Estimates, from a fitted model

# ML-estimated band gap [electronvolts]; ML-estimated room-temperature thermal conductivity [W/(cm K)]; ML-estimated formation enthalpy [eV/at.]
LiS2Y = 3.60 0.033 -2.12
Sn0.09TePb0.91 = 0.22 0.016 -0.36
Co2SnS4 = 0.75 0.030 -0.52
neodymium gallium sulfide NdGa3S6 = 2.67 0.011 -1.33
Fe0.85Mn0.15Se2Tl = 0.78 0.010 -0.43
Ag3As0.4Sb0.6Se3 = 1.63 0.0021 -0.16
potassium magnesium nitride KMgN = 1.84 0.055 -0.45
CdGe2Se3 = 1.40 0.009 -0.39
rubidium lithium bismuth bromide Rb2LiBiBr6 (Fm-3m, #225) = 2.63 0.0031 -1.45
Sb0.5Bi0.5SeI = 1.42 0.0061 -0.32
AgGaS4Sn = 2.35 0.009 -0.60
KYCO4 = 6.44 0.024 -2.70
Hf0.92Ge0.08Cu2Te3 = 0.54 0.013 -0.53
Na8Si0.02Sn0.98S6 = 2.85 0.015 -1.20
europium palladium sulfide Eu2PdS4 = 1.12 0.019 -1.63
magnesium hafnium nitride MgHfN2 = 2.58 0.11 -1.69